KGdZnSe3 (Cmcm), temperature: 300
functional: ML-r2SCAN+rVV10
mean κ_lat at 300 K with no phonon–isotope scattering (r2SCAN phonon BTE): 1.4 W/m-K

Ga10BaS16 (#1)
functional: ML-r²SCAN
mean κ_lat at 300 K with no phonon–isotope scattering (r2SCAN phonon BTE): 1.4 W/m-K

Mg3Zn2Se5 (I-4m2)
functional: ML-r²SCAN
mean κ_lat at 300 K with no phonon–isotope scattering (r2SCAN phonon BTE): 13 W/m-K

V2HfO5 (#9), 300 K
functional: ML-r²SCAN
isotopically pure lattice thermal conductivity: 9 W/m-K

Li6ZnO4 (P42/nmc), at 300 K
functional: ML-r²SCAN
isotopically pure lattice thermal conductivity: 6 W/m-K

AlMnCa2GeO7 (#1), temperature: 300
functional: ML-r²SCAN
mean κ_lat at 300 K with no phonon–isotope scattering (r2SCAN phonon BTE): 5 W/m-K

Mn3Co2O8 (#12), 300 K
functional: ML-r2SCAN+U
isotopically pure lattice thermal conductivity: 22 W/m-K

Sc2H3P3O9 (#176)
functional: ML-r2SCAN+rVV10
mean κ_lat at 300 K with no phonon–isotope scattering (r2SCAN phonon BTE): 1.4 W/m-K

Cd3Si3Sb4AsP3 (I212121), at 300 K
functional: ML-r2SCAN+rVV10
isotopically pure lattice thermal conductivity: 4 W/m-K

Sr6YInB6O18 (#148), 300 K
functional: ML-r²SCAN
isotopically pure lattice thermal conductivity: 1.7 W/m-K

Be2SeO (#33)
functional: ML-r²SCAN
mean κ_lat at 300 K with no phonon–isotope scattering (r2SCAN phonon BTE): 46 W/m-K

Zn7Cd27Te26Se8 (Pa-3)
functional: ML-r2SCAN+rVV10
mean κ_lat at 300 K with no phonon–isotope scattering (r2SCAN phonon BTE): 1.4 W/m-K